Machine-learning estimates for materials that may not exist:

P-3m1 ZrS2(0001) grown on Cmcm CaPtO3(110); ML-r2SCAN+rVV10 with HSE06 band edges; VBM of ZrS2 relative to CaPtO3: -0.2 eV
Fm-3m CsH(100) grown on Pn-3m Ag2O(110); ML-r2SCAN+rVV10 with HSE06 band edges; VBM of CsH relative to Ag2O: -0.5 eV
P4/nmm Bi2OS2(001) grown on P63/mmc MoS2(0001); ML-r2SCAN+rVV10 with HSE06 band edges; VBM of Bi2OS2 relative to MoS2: 0.1 eV
F-43m ScAuSn(110) grown on Pn-3m Cu2O(110); ML-r2SCAN+rVV10 with HSE06 band edges; VBM of ScAuSn relative to Cu2O: 1.5 eV
Pbcn MgNb2O6(100) grown on Fm-3m CeO2(110); ML-r2SCAN+rVV10 with HSE06 band edges; VBM of MgNb2O6 relative to CeO2: -0.5 eV
R-3m Cs2O(0001) on I-42m Cu2CdGeSe4(001); ML-r2SCAN+rVV10 with HSE06 band edges; VBM of Cs2O relative to Cu2CdGeSe4: 0.4 eV
Fm-3m Cs2PbCl6(111) grown on R-3m Sb2Te3(0001); ML-r2SCAN+rVV10 with HSE06 band edges; VBM of Cs2PbCl6 relative to Sb2Te3: -2.4 eV
F-43m ZnTe(110) grown on P-4m2 CdZnTe2(100) [zincblende (110)]; ML-r2SCAN+rVV10 with HSE06 band edges; VBM of ZnTe relative to CdZnTe2: 0.0 eV
Pnnm In4Se3(010) on Fd-3m C(110); ML-r2SCAN+rVV10 with HSE06 band edges; VBM of In4Se3 relative to C: 1.1 eV
Fm-3m NaCl(110) on P63/mmc MoSe2(0001), fit 2; ML-r2SCAN+rVV10 with HSE06 band edges; VBM of NaCl relative to MoSe2: -2.3 eV
P4/nmm LaSF(001) grown on F-43m BeSe(100); ML-r2SCAN+rVV10 with HSE06 band edges; VBM of LaSF relative to BeSe: -1.6 eV
Fddd Sc2S3(001) grown on Pbam PbZrO3(001); ML-r2SCAN+rVV10 with HSE06 band edges; VBM of Sc2S3 relative to PbZrO3: 1.2 eV
R-3m Ba2NF(01-12) grown on Pnnm FeSe2(001); ML-r2SCAN+rVV10 with HSE06 band edges; VBM of Ba2NF relative to FeSe2: 0.2 eV
Fm-3m PbS(100) on Ia-3 In2O3(110); ML-r2SCAN+rVV10 with HSE06 band edges; VBM of PbS relative to In2O3: 2.7 eV
P-3m1 MgBr2(0001) grown on I41/a NbO2(100); ML-r2SCAN+rVV10 with HSE06 band edges; VBM of MgBr2 relative to NbO2: -3.0 eV
Pnma LaAsTe(001) on Pbam Ca2SnO4(010); ML-r2SCAN+rVV10 with HSE06 band edges; VBM of LaAsTe relative to Ca2SnO4: 3.4 eV